# ML estimates for materials that may not exist (not simulated directly)

According to ML-HSE06 + spin-orbit coupling, the junction between Ge and InP on GaAs(110) (remark: this method failed a lab check) has a conduction-band offset (InP minus Ge) of -0.04 eV.
According to ML-HSE06 + spin-orbit coupling, the junction between Hg0.5625Mg0.4375S0.625Se0.375 and InAs1−xPx (x = 0.9375) on InP(001) (remark: this method failed a lab check) has a conduction-band offset (InAs0.0625P0.9375 minus Hg0.5625Mg0.4375S0.625Se0.375) of 0.38 eV.
At the ML-HSE06 + spin-orbit coupling level, the junction between Si1−xGex (x = 0.5) and Si1−xGex (x = 0.84375) on Si(001) (remark: this method failed a lab check) shows a conduction-band offset (Si0.15625Ge0.84375 minus Si0.5Ge0.5) of 0.14 eV.
At the ML-HSE06 + spin-orbit coupling level, the junction between GaAs1−xPx (x = 0.5) and AlAs on GaAs0.1875P0.8125(001) (remark: this method failed a lab check) shows a conduction-band offset (AlAs minus GaAs0.5P0.5) of -0.54 eV.
At the ML-HSE06 + spin-orbit coupling level, the junction between AlxGa1−xAs (x = 0.375) and Ge on In0.25Ga0.75As(001) (remark: this method failed a lab check) shows a conduction-band offset (Ge minus Al0.375Ga0.625As) of -0.33 eV.
According to ML-HSE06 + spin-orbit coupling, the junction between In0.25Al0.75As0.6875Sb0.3125 and GaAs1−xSbx (x = 0.75) on AlAs(001) (remark: this method failed a lab check) has a conduction-band offset (GaAs0.25Sb0.75 minus In0.25Al0.75As0.6875Sb0.3125) of 0.04 eV.
At the ML-HSE06 + spin-orbit coupling level, the junction between InxGa1−xAs (x = 0.9375) and InxAl1−xAs (x = 0.5) on InP(001) (remark: this method failed a lab check) shows a conduction-band offset (In0.5Al0.5As minus In0.9375Ga0.0625As) of 0.69 eV.
According to ML-HSE06 + spin-orbit coupling, the junction between AlAs1−xPx (x = 0.0625) and Al0.8125Ga0.1875As0.75P0.25 on InAs(001) (remark: this method failed a lab check) has a conduction-band offset (Al0.8125Ga0.1875As0.75P0.25 minus AlAs0.9375P0.0625) of -0.06 eV.